Machine-learning estimates, not calculations

formula  space group  case  method  remark  result
HfZrO4  Pc  nearest-neighbor pair of Se substituting for O and Ba replacing a Zr atom, an ordered alloy  estimated HSE06  shallow levels aren't counted  thermodynamic -2/-3 level above the valence band 5.56 eV
α-quartz SiO2  -  Be in place of one Si atom paired with substitutional Zr on the Si sublattice  ML-HSE06  shallow levels aren't counted  ε(0/-1) − E_V 2.66 eV
monoclinic HfO2  P21/c  nearest-neighbour configuration of Nb substituting for Hf and a single Cu interstitial  ML-HSE06  shallow levels aren't counted  +3/+2 level, VBM-referenced 2.08 eV
monoclinic ZrO2  -  1NN complex of a vacancy on the Zr sublattice with La on the Zr sublattice  surrogate HSE06  shallow levels aren't counted  ε(-3/-5) referenced to the valence band edge 2.4 eV